Q: What does ML-DFT (r2SCAN) give for the (10-11) facet of Hf5Te4 [P-31m]?
A: The work function is 3.55 eV.

Task: estimate the ML-hybrid DFT (HSE06) result for Ca2ZrO4 [P2_1/c].
Answer: predicted band gap Eg 5.54 eV

Task: estimate the ML-r²SCAN with HSE06 band edges result for hydrogen incorporated on the oxygen sublattice (HO) in PbFCl-type NdOCl (remark: further charges may be stable; 4f levels left out).
Answer: charge-state transition level (0/1+) referenced to the VBM 5.05 eV

Q: What does an ML model of a dielectric-dependent hybrid with spin–orbit coupling give for a K0.5Na0.5TaO3/Ba0.5Pb0.5HfO3 heterostructure on LaGa0.5Sc0.5O3(001) (remark: this method failed a lab check)?
A: The valence band offset (K0.5Na0.5TaO3 relative to Ba0.5Pb0.5HfO3) is -0.80 eV.

Q: What does ML-r²SCAN+rVV10 give for bilayer ClS2 (remark: this method failed a lab check)?
A: The work of adhesion (Wad) is 0.220 J/m².

Task: estimate the ML-DFT (r2SCAN) result for Nd2PtO4 [Cmce].
Answer: mh* 1.55 m0

Task: estimate the ML-r²SCAN, quasi-harmonic to first order result for Ti2W2Pt2C3 [P-3m1].
Answer: αV/3 at room temperature (r2SCAN) 7.2 ×10⁻⁶ K⁻¹

Q: What does an ML model of the study of a defect (r²SCAN, against HSE06's band edges) give for fluorine incorporated on the oxygen sublattice (FO) in B3 ZnO (remark: further charges may be stable)?
A: The energy of formation of the defect with the Fermi energy at the gap centre, in the growth limit that favours it is -0.78 eV.

Q: What does ML-hybrid DFT (HSE06) give for RaY2S4 [Cmmm]?
A: The predicted band gap Eg is 2.59 eV.

Task: estimate the ML-hybrid DFT (HSE06) result for La24GaV7O48 [Cm].
Answer: formation energy from the elements -3.32 eV per atom

Task: estimate the ML-r²SCAN+rVV10 with HSE06 band edges result for P3121 BeF2(10-11) on Fm-3m LiH(100).
Answer: valence band offset (BeF2 relative to LiH) -6.05 eV

Q: What does ML-DFT (r2SCAN) give for SrNi2O6 [P-31m]?
A: The mh* is 4.4 m0.

Task: estimate the ML-DFT (PBEsol) result for Cu3Sn4 [C2/m].
Answer: formation energy from the elements 0.00 eV per atom

Task: estimate the ML-DFT (r2SCAN) result for crystalline Ti3HfN4 on amorphous ZrO2 with 7 O/nm² between them (remark: a learned potential made the glass).
Answer: work per unit area to separate the interface without relaxation 4.94 J/m²

Q: What does ML-DFT (r2SCAN) give for melt-quenched amorphous Fe57P33B10 (remark: a learned potential made the glass)?
A: The mass density (ρ) is 6.27 g/cm^3.

Task: estimate the ML-r²SCAN with HSE06 band edges result for InGaAs2(110) with a Re3B overlayer (remark: this method failed a lab check).
Answer: n-SBH -0.25 eV

Task: estimate the ML-r²SCAN, quasi-harmonic to first order result for NaCa2N [P-3m1].
Answer: αV/3 at room temperature (r2SCAN) 20.7 ×10⁻⁶ K⁻¹

Task: estimate the ML-r²SCAN+rVV10 with HSE06 band edges result for a W(110)/Li-ended γ-LiAlO2-structured LiAlO2(101) stack.
Answer: n-SBH 2.01 eV

Q: What does ML-r²SCAN+rVV10 give for the MoSe2(0001)/WC(11-20) interface, lattice match 3 (remark: this method failed a lab check)?
A: The ideal work of separation (W_sep) is 1.06 J/m².

Task: estimate the ML model of a dielectric-dependent hybrid with spin–orbit coupling result for a β-Al1.5In0.25Ga0.25O3/β-Al0.25In0.5Ga1.25O3 heterostructure on β-Al0.75Ga1.25O3(010) (remark: this method failed a lab check).
Answer: conduction band offset (β-Al0.25In0.5Ga1.25O3 relative to β-Al1.5In0.25Ga0.25O3) -1.34 eV

Q: What does ML-DFT (r2SCAN) give for the (0001) surface of LiInGe2 [P63/mmc]?
A: The γ_surf is 0.55 J/m².

Task: estimate the ML-r²SCAN+rVV10 result for InBiSe3 [Cmc2_1] (remark: without LO-TO splitting).
Answer: highest Γ-point phonon frequency 206 cm⁻¹

Task: estimate the ML-DFT (r2SCAN) result for a dilute Si solute in Ti [P63/mmc].
Answer: dissolution energy from the elemental solute -1.37 eV

Q: What does ML-r²SCAN+rVV10 give for LiZr3Te6 [P-31m]?
A: The bulk modulus B is 31.9 GPa.